Machine-learning estimates, not calculations

[ML-estimated r²SCAN+rVV10] B2 VTc(110) covered by hexagonal Ti2AlC(0001): W_sep = 5.23 J m-2
[ML-estimated r²SCAN+rVV10] orthorhombic LiC(101) covered by orthorhombic BaBr2(101): W_sep = 0.33 J m-2
[ML-estimated r²SCAN+rVV10] trigonal Pr2O2Se(01-11) covered by bcc Nb(111) (remark: this method failed a lab check: work of separation): W_sep = 1.83 J m-2
[ML-estimated r²SCAN+rVV10] rhombohedral GeSb2Te4(0001) covered by cubic Nb3Pt(111) (remark: this method failed a lab check: work of separation): W_sep = 2.81 J m-2
[ML-estimated r²SCAN+rVV10] orthorhombic SrSn(010) covered by tetragonal MoO2(100): W_sep = 1.51 J m-2
[ML-estimated r²SCAN+rVV10] cubic Si(100) covered by tetragonal SrGa4(112) (remark: this method failed a lab check: work of separation): W_sep = 1.59 J m-2
[ML-estimated r²SCAN+rVV10] hexagonal PrBr3(10-10) covered by β-BaO2H2(001): W_sep = 0.41 J m-2
[ML-estimated r²SCAN+rVV10] hexagonal Pt2Ge(11-21) covered by fcc Pt(111): W_sep = 3.5 J m-2
[ML-estimated r²SCAN+rVV10] P4/mmm FePt(001) on I-42d ZnSiAs2(100) (remark: this method failed a lab check: work of separation): W_sep = 2.71 J m-2
[ML-estimated r²SCAN+rVV10] cubic LaPb3(100) covered by orthorhombic Ta5B6(010): W_sep = 2.78 J m-2
[ML-estimated r²SCAN+rVV10] I4/mmm Mn2Au(001) on Pbca HfO2(001) (remark: this method failed a lab check: work of separation): W_sep = 1.7 J m-2
[ML-estimated r²SCAN+rVV10] hexagonal AuSn(10-11) covered by cubic CoAl(100): W_sep = 3.82 J m-2